Calculated results with some random noise added

[approximate HSE06 hybrid DFT] diamond cubic Si, Ge–Pt defect pair (Ge_{Si}–Pt_{Si}): transition level above valence band (+2/+1) = -0.35 eV
[approximate HSE06 hybrid DFT] zinc-blende ZnSe in #216, Se-site vacancy (V_{Se}): transition level above valence band (+2/0) = 1.65 eV
[approximate HSE06 hybrid DFT] 4H-SiC in P63mc, Si on C's site next to Ti on Si's site: transition level above valence band (+3/+1) = -0.09 eV
[approximate HSE06 hybrid DFT] monoclinic HfO2 in P21/c, Ca on Hf's site next to Sc on Hf's site (remark: the host may rearrange around Ca_Hf–Sc_Hf(0); the host may rearrange around Ca_Hf–Sc_Hf(-1)): transition level above valence band (0/-1) = 1.48 eV
[approximate HSE06 hybrid DFT] rutile SnO2 in P42/mnm, Sn vacancy (remark: v_Sn(0) can rearrange into a lower defect; the host may rearrange around v_Sn(0); the host may rearrange around v_Sn(-1); v_Sn can rearrange into a lower defect): transition level above valence band (0/-1) = 1.37 eV
[approximate HSE06 hybrid DFT] wurtzite AlN in P63mc, Zn on Al's site next to a vacancy of Al (remark: Zn_Al–v_Al can rearrange into a lower defect): transition level above valence band (0/-1) = 1.62 eV
[approximate HSE06 hybrid DFT] β-Ga2O3 in C2/m, Zr on Ga's site next to a vacancy of O: transition level above valence band (+1/0) = 3.97 eV
[approximate HSE06 hybrid DFT] monoclinic hafnium zirconium oxide HfZrO4 in #7, W–Y defect pair (W_{Hf}–Y_{Hf}), atomically ordered alloy: transition level above valence band (-1/-2) = 4.97 eV
[approximate HSE06 hybrid DFT] cubic Sc2O3, oxygen–scandium divacancy (V_{O}–V_{Sc}): transition level above valence band (-2/-3) = 5.19 eV
[approximate HSE06 hybrid DFT] wurtzite GaN in #186, In–N defect pair (In_{Ga}–N_{i}): transition level above valence band (+2/+1) = 0.07 eV
[approximate HSE06 hybrid DFT] alpha-quartz SiO2 in #154, As–Mg defect pair (As_{Si}–Mg_{Si}) (remark: the host may rearrange around As_Si–Mg_Si(+1)): transition level above valence band (+1/0) = 1.47 eV
[approximate HSE06 hybrid DFT] β-Si3N4, C–vacancy defect pair (C_{Si}–V_{N}) (remark: C_Si–v_N can rearrange into a lower defect): transition level above valence band (0/-1) = 3.62 eV
[approximate HSE06 hybrid DFT] rock-salt MgO, Al–H defect pair (Al_{Mg}–H_{i}): transition level above valence band (+2/0) = 4.89 eV
[approximate HSE06 hybrid DFT] corundum (Al2O3), Zn atom occupying an Al lattice site (Zn_{Al}): transition level above valence band (+1/0) = 0.37 eV